Output of a DFT surrogate for known or invented materials (not calculations).

a-BAlON (37.7 at.% B, 5.1 at.% Al, 42.9 at.% O and 14.3 at.% N) by ML-r2SCAN (remark: a learned potential made the glass) => static dielectric constant ε0 4.36